Approximate values from a learned model for known or invented materials:

ML-r²SCAN with hybrid band edges run on GaSb–amorphous Dy2O3 interface (remark: a learned potential made the glass; this method failed a lab check; 4f levels left out) finished: conduction band offset (CBO, the insulator relative to the semiconductor) = 1.92 eV
ML-r²SCAN with hybrid band edges run on 4H-SiC–amorphous Hf0.7Ga0.3O1.59N0.18 interface (remark: a learned potential made the glass; this method failed a lab check) finished: conduction band offset (CBO, the insulator relative to the semiconductor) = 0.51 eV
ML-r²SCAN with hybrid band edges run on 4H-SiC–amorphous Ba0.5Hf0.5O1.29N0.14 interface (remark: a learned potential made the glass; this method failed a lab check) finished: conduction band offset (CBO, the insulator relative to the semiconductor) = 0.36 eV
ML-r²SCAN with hybrid band edges run on 4H-SiC–amorphous Hf0.8Sr0.2O1.8 interface (remark: a learned potential made the glass; this method failed a lab check) finished: conduction band offset (CBO, the insulator relative to the semiconductor) = 0.74 eV
ML-r²SCAN with hybrid band edges run on single-layer WSe2–amorphous Ti0.7Ga0.3O1.85 interface (remark: a learned potential made the glass; this method failed a lab check) finished: conduction band offset (CBO, the insulator relative to the semiconductor) = -0.07 eV
ML-r²SCAN with hybrid band edges run on 4H-SiC–amorphous Ta0.9Pb0.1O2.01N0.22 interface (remark: a learned potential made the glass; this method failed a lab check) finished: conduction band offset (CBO, the insulator relative to the semiconductor) = 0.10 eV
ML-r²SCAN with hybrid band edges run on 4H-SiC–amorphous Zr0.8Ta0.2O2.1 interface (remark: a learned potential made the glass; this method failed a lab check) finished: conduction band offset (CBO, the insulator relative to the semiconductor) = 0.30 eV
ML-r²SCAN with hybrid band edges run on Ge–amorphous Ca0.7Al0.3O0.99N0.11 interface (remark: a learned potential made the glass; this method failed a lab check) finished: conduction band offset (CBO, the insulator relative to the semiconductor) = 2.07 eV
ML-r²SCAN with hybrid band edges run on amorphous Hf0.5Si0.5S1.45N0.36 on 4H-SiC (remark: a learned potential made the glass; this method failed a lab check) finished: conduction band offset (CBO, the insulator relative to the semiconductor) = 0.80 eV
ML-r²SCAN with hybrid band edges run on single-layer WSe2–amorphous Y0.9Hf0.1O1.55 interface (remark: a learned potential made the glass; this method failed a lab check) finished: conduction band offset (CBO, the insulator relative to the semiconductor) = 2.67 eV
ML-r²SCAN with hybrid band edges run on 4H-SiC–amorphous Sc0.6Nb0.4O1.9 interface (remark: a learned potential made the glass; this method failed a lab check) finished: conduction band offset (CBO, the insulator relative to the semiconductor) = -0.05 eV
ML-r²SCAN with hybrid band edges run on amorphous Nb0.9Dy0.1O2.4 on monolayer WS2 (remark: a learned potential made the glass; this method failed a lab check; 4f levels left out) finished: conduction band offset (CBO, the insulator relative to the semiconductor) = 0.07 eV